In0.54Al0.37Ge0.05Si0.04O1.545 glass | ML-r2SCAN with HSE06's shift (remark: a learned potential made the glass; this method failed a lab check) | predicted band gap energy by the Tauc method 2.99 eV
monolayer SnSe on Zr(0001) | ML-r2SCAN+rVV10 | unrelaxed W_sep 4.22 J/m^2
InAs0.8125P0.1875/InAs0.5Sb0.5 on GaSb(110) | ML-HSE06 + spin-orbit coupling (remark: this method failed a lab check) | barrier height for holes going from InAs0.8125P0.1875 to InAs0.5Sb0.5 -0.58 eV
CuY3GeSe7 (No. 173), copper-on-yttrium antisite (Cu_Y) | ML-HSE06 (remark: further charges may be stable) | (0/−1) CTL above the VBM 0.21 eV
zinc tungstate (No. 13) | ML-r2SCAN | direction-averaged coefficient of linear thermal expansion (CLTE) at room temperature 8.4 ×10⁻⁶ K⁻¹
BeLi4H6 (No. 9) | ML-r2SCAN | mh* 2.19 m_e
ML WSi2N4/Mo(100) | ML-r2SCAN+rVV10 | unrelaxed W_sep 1.01 J/m^2
Sc2O2S(0001)/Li2S(110) stack | ML-r2SCAN+rVV10 (remark: this method failed a lab check) | separation work 0.60 J/m^2
ScCrFe2O6 (No. 148) | ML-r2SCAN+U | effective mass of electrons 5.4 m_e
Al3Sc(111)/orthorhombic perovskite-type LaGaO3(100) interface | ML-r2SCAN+rVV10 with HSE06 band edges | Ec − EF at the interface 1.50 eV
dysprosium(III) selenide (No. 15) | ML-r2SCAN (remark: without LO-TO splitting) | highest optical phonon frequency at Γ 201 1/cm
VBe2AsO7 (No. 162) | ML-r2SCANh | electronic dielectric constant 4.94